Estimates, from a fitted model

Columns: ML-estimated elastic constant C11 [GPa]; ML-estimated compression modulus [GPa]; ML-estimated volume per atom V₀ [Å³ per atom]; ML-estimated melting point [K]; ML-estimated Debye temperature [K]
Zn0.555Mn0.185Fe0.18Mg0.08Al2O4 | 292 211 9.67 2000 740
K4Fe3NiCl12 | 41.1 24.3 24.4 780 230
Ti1.4Ru0.6 | 256 169 15.44 1800 420
Mn3Sb7 | 96 53 23.2 990 250
NbCrNi | 310 207 13.60 1700 420
SmSCl | 91 60 23.9 1400 260
Ho7Mg29In2Co6 | 90 55 21.8 960 320
VB1.6In0.4 | 460 198 10.06 2300 700